{"compound": "Mg6FeGa2", "space_group": "P-62m", "method": "ML-DFT (r2SCAN)", "unscreened plasma frequency [eV]": 3.9}
{"compound": "BiTa3O9", "space_group": "Pnma", "system": "C on O's site", "method": "ML-r²SCAN with HSE06 band edges", "remark": "further charges may be stable", "(1+/0) thermodynamic transition level above the valence band edge [eV]": 2.8}
{"compound": "Ga2TiO5", "space_group": "Pnnm", "system": "(010) facet", "method": "ML-DFT (r2SCAN)", "valence band maximum below the vacuum level [eV]": 7.8}
{"compound": "CsBi2CuS4", "space_group": "Cmc21", "system": "(110) facet", "method": "ML-DFT (r2SCAN)", "surface energy σ [J/m^2]": 0.3}
{"compound": "a-Sb26Se38Te36", "method": "ML-r²SCAN with HSE06's shift", "remark": "a learned potential made the glass; this method failed a lab check", "predicted optical gap E_opt from Tauc extrapolation [eV]": 0.8}
{"compound": "Mn3Ga4B3Mo3C2", "space_group": "I-4m2", "system": "neutral Mo vacancy, Mo-rich", "method": "ML-DFT (r2SCAN)", "E_form [eV]": 2.1}
{"compound": "PmScO3", "space_group": "Pnma", "method": "ML-DFT (r2SCAN)", "hole mass [m₀]": 2.1}
{"compound": "MgSiC2", "space_group": "P42/mmc", "system": "(111) facet", "method": "ML-DFT (r2SCAN)", "electron work function [eV]": 3.8}
{"compound": "trigonal MgBr2(0001) contacted by orthorhombic NiGe(101)", "method": "ML-r²SCAN+rVV10 with HSE06 band edges", "remark": "this method failed a lab check", "barrier height ΦBn [eV]": 1.8}
{"compound": "CdZn2S3", "space_group": "Cc", "system": "(010) surface", "method": "ML-r²SCAN+rVV10", "surface energy σ [J/m^2]": 0.6}
{"compound": "BaPd3Al5", "space_group": "Cmcm", "method": "ML-DFT (r2SCAN)", "predicted bandgap [eV]": 0.0}
{"compound": "1L-GeSe/NiSi2(110) interface", "method": "ML-r²SCAN+rVV10", "Wad (unrelaxed) [J/m^2]": 0.7}
{"compound": "germanium phosphide (GeP)", "space_group": "C2/m", "system": "Ca_P center", "method": "ML-hybrid DFT (HSE06)", "remark": "further charges may be stable", "(0/1-) thermodynamic transition level above the valence band edge [eV]": 0.2}
{"compound": "a-Ge28Sb20Te34Se18", "method": "ML-r²SCAN+rVV10", "remark": "a learned potential made the glass", "formation energy per atom (E_form) [eV atom⁻¹]": 0.0}
{"compound": "HfC on top of CdS(0001)", "method": "ML-r²SCAN with HSE06 band edges", "remark": "this method failed a lab check", "barrier height ΦBn [eV]": 0.0}
{"compound": "BaCa5Fe2Ge2O12", "space_group": "Amm2", "system": "(100) surface", "method": "ML-r²SCAN+U", "valence band maximum below the vacuum level [eV]": 3.0}